Machine-learning estimates, not calculations

tetragonal Sn(101)/full-Heusler Co2MnAl(111) interface
functional: estimated r2SCAN+rVV10
work of interfacial separation: 3.09 J m⁻²

orthorhombic Ag2SO4(011)/orthorhombic Ca2SnO4(010) interface
functional: estimated r2SCAN+rVV10
work of interfacial separation: 1.61 J m⁻²

tetragonal W2B(211)/rhombohedral NaYS2(10-14) interface
functional: estimated r2SCAN+rVV10
remark: this method failed a lab check: work of separation
work of interfacial separation: 1.62 J m⁻²

cubic LaMg(110)/cubic PbTiO3(110) interface
functional: estimated r2SCAN+rVV10
remark: this method failed a lab check: work of separation
work of interfacial separation: 3.17 J m⁻²

tetragonal TiAl3(001)/hexagonal LaSeF(10-10) interface
functional: estimated r2SCAN+rVV10
remark: this method failed a lab check: work of separation
work of interfacial separation: 0.8 J m⁻²

hexagonal Ho(0001)/hexagonal CuScO2(10-10) interface
functional: estimated r2SCAN+rVV10
remark: this method failed a lab check: work of separation
work of interfacial separation: 2.62 J m⁻²

Fd-3m NdPt2(110) on C2/c Pd5B2(100)
functional: estimated r2SCAN+rVV10
work of interfacial separation: 3.01 J m⁻²

L12-ordered CuAu3(100)/Cu3Au-type VIr3(100) interface
functional: estimated r2SCAN+rVV10
work of interfacial separation: 5.04 J m⁻²

hexagonal YSi2(11-20)/tetragonal ZnGa2S4(100) interface
functional: estimated r2SCAN+rVV10
remark: this method failed a lab check: work of separation
work of interfacial separation: 0.52 J m⁻²

I4/mmm Y2BiO2(001) on R-3m NaRhO2(10-14)
functional: estimated r2SCAN+rVV10
remark: this method failed a lab check: work of separation
work of interfacial separation: 2.5 J m⁻²

hexagonal SrAg5(10-10)/tetragonal CuAu(001) interface
functional: estimated r2SCAN+rVV10
work of interfacial separation: 2.5 J m⁻²

rhombohedral CaCN2(01-12)/trigonal SrMg2N2(0001) interface
functional: estimated r2SCAN+rVV10
work of interfacial separation: 0.76 J m⁻²

cubic RbCl(100)/monoclinic In2Ge2O7(010) interface
functional: estimated r2SCAN+rVV10
work of interfacial separation: 0.73 J m⁻²

Pm-3m LuMg(110) on Pca21 ZrO2(210)
functional: estimated r2SCAN+rVV10
remark: this method failed a lab check: work of separation
work of interfacial separation: 2.09 J m⁻²

cubic MgAg(110)/rhombohedral CdCl2(0001) interface
functional: estimated r2SCAN+rVV10
remark: this method failed a lab check: work of separation
work of interfacial separation: 0.29 J m⁻²

delafossite PtCoO2(0001)/cubic Na2S(111) interface
functional: estimated r2SCAN+rVV10
remark: this method failed a lab check: work of separation
work of interfacial separation: 1.24 J m⁻²